Estimated by a model fitted to DFT

orthorhombic NiB(111)/hexagonal Mg(0001) interface by estimated r2SCAN+rVV10 -> separation work 2.1 J/m2
monoclinic Pt3Si(110)/cubic NdPt2(111) interface by estimated r2SCAN+rVV10 -> separation work 4 J/m2
cubic ZnSe(110)/cubic CsPbBr3(100) interface by estimated r2SCAN+rVV10 -> separation work 0.36 J/m2
cubic LaBi(100)/cubic ThO2(111) interface by estimated r2SCAN+rVV10 (remark: this method failed a lab check: work of separation) -> separation work 0.75 J/m2
Be(0001) on NbB(111) (CrB type) by estimated r2SCAN+rVV10 (remark: this method has passed no lab check, and failed one on pairs that react) -> ideal work of separation (W_sep) 3.67 J/m2
monoclinic Pt3Si(11-1)/cubic Pd(100) interface by estimated r2SCAN+rVV10 -> separation work 3.56 J/m2
I4/mmm Pa(110) on Pm-3m HoHg(100) by estimated r2SCAN+rVV10 -> separation work 2.87 J/m2
cubic HfN(100)/HfO2(001) (Pbca) interface by estimated r2SCAN+rVV10 (remark: this method failed a lab check: work of separation) -> separation work 2.1 J/m2
Im-3m Nb(110) on P4/nmm LaOCl(001) by estimated r2SCAN+rVV10 (remark: this method failed a lab check: work of separation) -> separation work 0.73 J/m2
tetragonal Ta2Si(101)/orthorhombic Ba2ZnAs2(110) interface by estimated r2SCAN+rVV10 (remark: this method failed a lab check: work of separation) -> separation work 1.36 J/m2
R-3m Pt3Te4(0001) on P-3m1 Ba5Nb4O15(0001) by estimated r2SCAN+rVV10 (remark: this method failed a lab check: work of separation) -> separation work 0.36 J/m2
hexagonal Ti3Al(0001)/orthorhombic CsCuO(110) interface by estimated r2SCAN+rVV10 (remark: this method failed a lab check: work of separation) -> separation work 0.7 J/m2
Pm-3m ErMg(111) on Cmcm TlI(010) by estimated r2SCAN+rVV10 (remark: this method failed a lab check: work of separation) -> separation work 1.56 J/m2
Pnma Sn2S3(101) on P21/m HfSe3(001) by estimated r2SCAN+rVV10 -> separation work 0.2 J/m2
cubic VN(100)/hexagonal WN(10-10) interface by estimated r2SCAN+rVV10 -> separation work 2.26 J/m2
hexagonal Ti2GaC(0001)/hexagonal Y5Si3(0001) interface by estimated r2SCAN+rVV10 -> separation work 3.07 J/m2
rhombohedral Bi2GeTe4(0001)/rhombohedral MgPSe3(0001) interface by estimated r2SCAN+rVV10 -> separation work 0.22 J/m2
Pm-3n Nb3Te(111) on Pm-3m LiTl(111) by estimated r2SCAN+rVV10 -> separation work 2.07 J/m2
cubic TbAs(100)/cubic Hg3S2Cl2(100) interface by estimated r2SCAN+rVV10 (remark: this method failed a lab check: work of separation) -> separation work 1.02 J/m2
cubic LaNi2(111)/orthorhombic OsP2(010) interface by estimated r2SCAN+rVV10 (remark: this method failed a lab check: work of separation) -> separation work 2.93 J/m2
cubic HoTe(100)/cubic CoSb3(110) interface by estimated r2SCAN+rVV10 (remark: this method failed a lab check: work of separation) -> separation work 1.39 J/m2
SiO2(001) (I-42d)/cubic BAs(100) interface by estimated r2SCAN+rVV10 -> separation work 2.23 J/m2
Pm-3m ScRh3(110) on Fd-3m YRh2(110) by estimated r2SCAN+rVV10 -> separation work 4.6 J/m2
cubic HfIr3(100)/trigonal Sc2C(0001) interface by estimated r2SCAN+rVV10 -> separation work 5.17 J/m2